Machine-learning estimates, not calculations

According to ML-HSE, the titanium–silver complex (TiGa–AgGa) in alpha-gallium nitride (remark: shallow levels aren't counted) has a (0/-) CTL above the VBM of 1.15 eV.